{"compound": "a-Si0.6Hf0.4O2/SiGe", "method": "ML-r²SCAN with hybrid band edges, after melting in r²SCAN", "remark": "this method failed a lab check", "conduction-band offset ΔEc (insulator relative to the semiconductor) [eV]": 2.83}
{"compound": "rhombohedral ZnGeO3 (zinc metagermanate)", "space_group": "R3c", "system": "Sb(Ge) defect", "method": "ML-r²SCAN with HSE06 band edges", "remark": "further charges may be stable", "acceptor ionization energy (-1/0) [eV]": 3.82}
{"compound": "tetragonal FeCo4Ni3", "space_group": "P4/mmm", "system": "(100) facet", "method": "ML-r²SCAN", "energy of chlorine adsorption with the regularized-restored SCAN (r²SCAN) functional [eV]": -1.77}
{"compound": "tetragonal B2AsSb", "space_group": "P-42c", "method": "ML-HSE", "estimated band-gap energy [eV]": 1.25}
{"compound": "monoclinic AgSnO(PO4)", "space_group": "C2/c", "system": "(011) facet", "method": "ML-r²SCAN", "surface energy per unit area [J/m2]": 0.85}
{"compound": "monoclinic Cd2MgSbO6", "space_group": "P2_1/c", "method": "ML-HSE", "estimated band-gap energy [eV]": 0.00}
{"compound": "tetragonal Li5Pr4Si4O16F", "space_group": "I-4", "system": "Zr(Pr) defect", "method": "ML-r²SCAN with HSE06 band edges", "remark": "further charges may be stable; 4f levels left out", "(0/+1) charge transition level above the VBM [eV]": 5.26}
{"compound": "La2Zr6GaPt2", "space_group": "P4/nmm", "method": "ML-r²SCAN", "room-temperature resistivity [μΩ-cm]": 73}
{"compound": "monoclinic YInTe2", "space_group": "C2/m", "method": "ML-r²SCAN+rVV10", "mh [mₑ]": 0.283}
{"compound": "ZrLaOxNy glass (Zr:La = 68:32, O:N = 66:34)", "method": "ML-r²SCAN", "remark": "a learned potential made the glass", "ε(0)": 27.2}
{"compound": "cubic LaYRuAg", "space_group": "F-43m", "method": "ML-r²SCAN", "formation energy from the elements [eV/atom]": -0.25}
{"compound": "tetragonal Ba4In2Te2Se5", "space_group": "P4/mbm", "system": "Cu(In) defect", "method": "ML-HSE", "remark": "further charges may be stable", "(0/+1) charge transition level above the VBM [eV]": 0.06}
{"compound": "Ta0.56Zn0.44O1.84 glass", "method": "ML-r²SCAN", "remark": "a learned potential made the glass", "ε(0)": 17.2}
{"compound": "C8H10Cl3NTi", "space_group": "P-1", "method": "ML-HSE", "estimated band-gap energy [eV]": 3.36}
{"compound": "NaCaAlTeO6", "space_group": "P312", "method": "ML-r²SCAN+rVV10", "mh [mₑ]": 8.7}
{"compound": "Mg2NbO3", "space_group": "R-3m", "method": "ML-r²SCAN", "κL (avg., isotopically pure, 300 K, r2SCAN-BTE) [W m-1 K-1]": 27.2}
{"compound": "monoclinic Ge7CO10", "space_group": "C2", "method": "ML-r²SCANh", "total (electronic + ionic) dielectric constant": 7.2}
{"compound": "Ge0.5Si0.5/Ge0.28125Si0.71875 heterojunction on a (110) Si substrate", "method": "ML-HSE06 with spin–orbit coupling", "remark": "this method failed a lab check", "CBO (second layer − the first layer) [eV]": -0.05}
{"compound": "Ta2AlTlS3O17", "space_group": "P21/c", "method": "ML-GGA-PBEsol", "elastic shear modulus [GPa]": 35.0}
{"compound": "orthorhombic SrNiO2", "space_group": "Pnma", "method": "ML-HSE", "estimated band-gap energy [eV]": 3.60}
{"compound": "ZrSn2S4", "space_group": "Pbam", "system": "(110) surface", "method": "ML-r²SCAN+rVV10", "ionisation energy [eV]": 5.16}
{"compound": "hexagonal VB2 (vanadium diboride)", "space_group": "P6/mmm", "method": "ML-r²SCAN, quasi-harmonic to first order", "r²SCAN orientation-averaged coefficient of linear thermal expansion at room temperature [×10⁻⁶ K⁻¹]": 6.0}
{"compound": "CoPt2Zn", "space_group": "Pmmm", "system": "neutral Zn vacancy, Zn-rich", "method": "ML-r²SCAN", "defect formation enthalpy ΔHf [eV]": 1.87}
{"compound": "NbZnB", "space_group": "Pnma", "system": "neutral Nb vacancy, Nb-rich", "method": "ML-r²SCAN", "defect formation enthalpy ΔHf [eV]": 3.89}